These calculated values have been blurred a little, so none is exact

θ-Al2O3, N at an O site paired with a missing O atom; approximate HSE06 (remark: a lower state of N_O–v_O(+2) may be missing); transition level for +2/+1 relative to the VBM 1.34 eV